Estimates, from a fitted model

# ML-estimated band gap energy [electronvolts]; ML-estimated formation enthalpy [eV/atom]; ML-estimated highest phonon frequency [THz]; ML-estimated thermal conductivity [W/(m K)]; ML-estimated modulus of compression [GPa]
CeOS2Sb: 1.0 -1.90 14.4 0.91 68
SnEuKS4: 1.5 -1.35 11.0 1.27 27.1
Sr0.7Ba0.3MnH9: 2.7 -0.18 61.5 2.02 30.0
Ni2Nd2Se2O3: 1.0 -2.15 15.7 2.95 89
CoCa3N3: 0.8 -0.82 25.1 3.75 83
I0.75Br0.25: 1.4 -0.13 6.43 0.66 7.8
Ba2CoMo0.05W0.95O6: 2.4 -2.63 24.4 2.84 143
AgNa2GeS3: 2.7 -0.80 12.6 0.72 29.6